Machine-learning estimates, not calculations

When P63/mmc WSe2(0001) on I41/amd LuPO4(100) is calculated with ML-estimated r2SCAN+rVV10, the work of separation is 0.3 J/m^2.
When Pd₃B(001) with a molybdenum mononitride (10-11) overlayer is calculated with ML-estimated r2SCAN+rVV10, the work of separation is 3.2 J/m^2.
We ran ML-estimated r2SCAN+rVV10 on Pnma Bi2S3(100) on F-43m ScNiBi(110) and found that its work of separation is 1.2 J/m^2.
We ran ML-estimated r2SCAN+rVV10 on lead selenide (110) with a Cu₃Au(100) overlayer (remark: this method failed a lab check: work of separation) and found that its work of separation is 1.4 J/m^2.
When xenon(110) with a germanium monosulfide (100) overlayer is calculated with ML-estimated r2SCAN+rVV10, the work of separation is 0.2 J/m^2.
When rubidium calcium fluoride (100) with a neodymium monosulfide (100) overlayer is calculated with ML-estimated r2SCAN+rVV10 (remark: this method failed a lab check: work of separation), the work of separation is 0.7 J/m^2.
We ran ML-estimated r2SCAN+rVV10 on the CuPd(110)/TiAl-terminated Ti₃AlN(111) (antiperovskite type) interface (remark: this method has passed no lab check, and failed one on pairs that react) and found that its work of separation is 4.4 J/m^2.
We ran ML-estimated r2SCAN+rVV10 on tantalum iridium telluride (001) with a titanium digermanide (111) overlayer and found that its work of separation is 0.5 J/m^2.